These calculated values have been blurred a little, so none is exact

According to approximate r²SCAN, indium interstitial migration in zinc-blende BAs (1+ charge state) (remark: In r2SCAN another form that isn't compact lies up to 0.4 eV below the one that the barrier counts from) has a migration barrier at least along [1 0 0] of 2.39 eV.
At the approximate r²SCAN level, tin interstitial migration in bulk 2H-WSe2 (2+ charge state) (remark: r2SCAN's barrier changed by -0.26 eV from the smaller supercell to the larger, so it may not be converged in the cell's size) shows an Em in the (0 0 1) plane of 1.24 eV.
According to approximate r²SCAN, Al migration by the vacancy mechanism in Si [Fd-3m] (diamond-cubic, on Si's site, paired with a vacancy of Si, charge 0, unpaired electrons: 1) has a 3D migration barrier of 1.49 eV.
At the approximate HSE level, tantalum interstitial migration in rutile TiO2 (5+ charge state) (remark: r2SCAN's barrier changed by -0.34 eV from the smaller supercell to the larger, so it may not be converged in the cell's size; In r2SCAN another form that isn't compact lies up to 0.2 eV below the one that the barrier counts from) shows an Em in the (0 0 1) plane of 1.38 eV.